Estimated by a model fitted to DFT

Crystal; Symmetry; Case; Functional; Remark; Charge-state transition level (3+/2+) under the CBM [eV]
GaInO₄Zn; P2/m, monoclinic; Al at the Zn position adjacent to Mn at the Zn position, atomically ordered alloy; ML-predicted HSE06; shallow levels aren't counted; 2.86